# Approximate values from a learned model for materials that may not exist (not calculations)

CsCl-type HoRh(110)/α-Li₂O(111) interface by ML-r2SCAN+rVV10 with HSE06 band edges (remark: this method failed a lab check; 4f levels left out) -> Schottky barrier to the conduction band 3.09 eV
amorphous Al84Ba11B5 oxynitride with 25% N by ML-r2SCAN+rVV10 (remark: a learned potential made the glass) -> material density 3.43 g cm⁻³
Nb₄InC₃ (space group No. 194), (Nb_C + C_Nb) defect complex, charge: 0 by ML-r2SCAN -> swap energy ΔE_swap for two nearby atoms 8.38 eV
VGeSi (space group P3212) by ML-r2SCAN -> estimated band-gap energy 0.00 eV
non-crystalline Ge₈As₂₆Te₆₆ (at.%) by ML-r2SCAN+rVV10 (remark: a learned potential made the glass) -> modulus of elasticity 19.3 GPa
PdAg₄Au₇ (space group No. 164) by ML-r2SCAN -> E_form -0.06 eV per atom
TaAl₃ contact to O-terminated diamond(100) by ML-r2SCAN -> interface energy per unit area -3.64 J/m^2
non-crystalline (In₂O₃)₀.₃₀₇(GeO₂)₀.₄₈₄(BaO)₀.₂₀₉ by ML-r2SCAN (remark: a learned potential made the glass) -> dielectric constant κ (static) 12.6
fcc palladium, dilute Y dopant by ML-r2SCAN -> heat of solution with respect to the pure elemental solute -3.40 eV
MoMn2Ag (space group Fm-3m) by ML-r2SCAN -> E_form 0.19 eV per atom
interface of GaAsSb (Sb fraction 0.375) with InAsP (P fraction 0.4375) grown on InP(001) by ML-HSE06 + SOC (remark: this method failed a lab check) -> VBO (GaAs₀.₆₂₅Sb₀.₃₇₅ relative to InAs₀.₅₆₂₅P₀.₄₃₇₅) 0.43 eV
Pnma MoO3(100) on P42/mnm NiF2(100) by ML-r2SCAN+rVV10 with HSE06 band edges -> VBO (MoO₃ relative to NiF₂) -0.42 eV